Estimated by a model fitted to DFT

compound  symmetry  system  functional  remark  result
α-quartz GeO2  P3121  complex of Ag replacing a Ge atom and Zn replacing a Ge atom  ML-predicted HSE06  shallow levels aren't counted  thermodynamic +1/0 level above the valence band 1.08 eV
wurtzite ZnO  -  Zr on Zn's site next to interstitial Cu  ML-predicted HSE06  shallow levels aren't counted  transition level above valence band (+4/+3) 0.18 eV
α-Al2O3  -  H interstitial in the first coordination shell of a single Al atom replacing O  estimated HSE06  shallow levels aren't counted  transition level above valence band (0/-2) 6.53 eV
monoclinic HfO2  -  Cu at an interstitial site as a nearest neighbour of Nb at a site normally held by Hf  ML-estimated HSE06  shallow levels aren't counted  +3/+2 level, VBM-referenced 2.08 eV
diamond cubic Si  Fd-3m  Cl_Si substitutional defect in the first coordination shell of one C atom in an interstitial position  ML-HSE06  shallow levels aren't counted  thermodynamic 0/-1 level above the valence band 1.02 eV